Output of a DFT surrogate (not calculations).

According to ML-HSE06 + SOC, In0.125Al0.125Ga0.75Sb/In0.5Al0.5As0.75P0.25 on InP(110) (remark: this method failed a lab check) has a valence-band edge of In$_{0.125}$Al$_{0.125}$Ga$_{0.75}$Sb above that of In$_{0.5}$Al$_{0.5}$As$_{0.75}$P$_{0.25}$ of 1.26 eV.